Surrogate-model predictions

{"compound": "3C-SiC", "space_group": "F-43m", "system": "As on Si's site next to O on C's site", "method": "ML-estimated HSE", "remark": "shallow levels aren't counted", "transition level above valence band (+3/+2) [eV]": 0.12}
{"compound": "wurtzite gallium mononitride", "system": "Fe_{Ga}-Zr_{Ga} complex", "method": "estimated HSE", "remark": "shallow levels aren't counted", "transition level above valence band (+1/0) [eV]": 2.13}
{"compound": "monoclinic hafnium(IV) oxide", "system": "As_{O}-Zr_{Hf} complex", "method": "ML-HSE", "remark": "shallow levels aren't counted", "transition level above valence band (+2/+1) [eV]": 2.18}
{"compound": "α-aluminum(III) oxide", "system": "Ta_{Al}-Zn_{Al} complex", "method": "ML-predicted HSE", "remark": "shallow levels aren't counted", "transition level above valence band (-1/-2) [eV]": 7.69}
{"compound": "baddeleyite (zirconium(IV) oxide)", "system": "Sb_{Zr}-F_{i} complex", "method": "ML-HSE", "remark": "shallow levels aren't counted", "transition level above valence band (0/-2) [eV]": 3.68}
{"compound": "monoclinic gallium sesquioxide", "system": "Li_{Ga}-Lu_{Ga} complex", "method": "surrogate HSE", "remark": "shallow levels aren't counted", "transition level above valence band (+1/0) [eV]": 0.98}
{"compound": "HfZrO4", "space_group": "Pc", "system": "Te on O's site next to Y on Zr's site, an ordered alloy", "method": "estimated HSE", "remark": "shallow levels aren't counted", "transition level above valence band (+1/-1) [eV]": 2.2}